README: all listed values are machine-learned estimates of what the stated method would give and should not be cited as calculations or measurements. Some random noise has been added.

Based on surrogate r2SCAN, the interfacial dopant segregation energy for the Co interstitial at the interface that silicon(110) forms with ZrMo₂ (remark: an idealized interface) is estimated at -3.85 eV.
In the surrogate r2SCAN description of Nb₃Au₂ on germanium(111) with interstitial Cr at the interface (remark: an idealized interface), the interface segregation energy (referenced to the dopant inside the semiconductor, negative if the best interface site attracts it) is -2.48 eV.
Applied to an interface between tantalum disilicide and germanium(110) containing interstitial Ti (remark: an idealized interface), surrogate r2SCAN gives the dopant segregation energy (positive if the dopant prefers the semiconductor interior to every interface site) as about -3.1 eV.
For a system consisting of the Fe interstitial at the buried interface of lanthanum (fcc)-covered SiGe(001) (remark: an idealized interface), the surrogate r2SCAN bulk-to-interface transfer energy (dopant energy at the best interface site minus that in the semiconductor) is about -2.7 eV.
Going by surrogate r2SCAN, the segregation energy (negative when the best interface site is more stable than a site inside the semiconductor) for the osmium/silicon(001) heterointerface hosting Sb on a host lattice site (remark: an idealized interface) should be -1.17 eV.
The entry for N substituting for Si at an interface site in the Ti₃Ir/silicon(110) stack (remark: an idealized interface) records the surrogate r2SCAN minimum segregation energy (interface minus semiconductor interior, at the most favourable site) as about -2.0 eV.
For a system consisting of B at an interstitial site at the interface of vanadium disilicide on silicon(110) (remark: an idealized interface), the surrogate r2SCAN interfacial segregation energy (energy at the preferred interface site, taking the semiconductor interior as zero) is -3.62 eV.
At the surrogate r2SCAN level, the segregation energy (best interface site versus semiconductor bulk, negative values favour pile-up) for Al substituting for Si at the interface of SiGe(110) with an overlayer of platinum (remark: an idealized interface) is about -1.3 eV.
